Output of a DFT surrogate for real and hypothetical materials:

Within ML-DFT (r2SCAN), Zr2Ti8Ni3Sn2N5 in No. 35 is found to have an intraband plasma frequency of 2.2 eV. La2Au4ZnSn in P-3m1 was studied in ML-DFT (r2SCAN), where its intraband plasma frequency equals 4.2 eV. YMnNi in No. 109 was studied in ML-DFT (r2SCAN), where its intraband plasma frequency equals 2.6 eV. Sc5Rh3 in No. 140 was studied in ML-DFT (r2SCAN), where its intraband plasma frequency equals 2.1 eV. Ta4NbC4 in No. 87 was studied in ML-DFT (r2SCAN), where its intraband plasma frequency equals 4.2 eV. Within ML-DFT (r2SCAN), Ca2Au2Al in C2/c is found to have an intraband plasma frequency of 3.7 eV. Within ML-DFT (r2SCAN), Ti3Co2Ca3 in No. 189 is found to have an intraband plasma frequency of 2.1 eV. Within ML-DFT (r2SCAN), Sc6Ti3Ba in No. 36 is found to have an intraband plasma frequency of 1.4 eV. MgPd3Au12 in No. 123 was studied in ML-DFT (r2SCAN), where its intraband plasma frequency equals 6.6 eV. Within ML-DFT (r2SCAN), Sc4Ni2PdZn in No. 166 is found to have an intraband plasma frequency of 4.8 eV. Within ML-DFT (r2SCAN), HfTa2N in No. 122 is found to have a plasma energy ħω_p (r2SCAN) of 2.6 eV. La3RuC4 in Immm was studied in ML-r²SCAN, from the Fermi surface, where its mean free-carrier plasma frequency ω_pl equals 2.9 eV.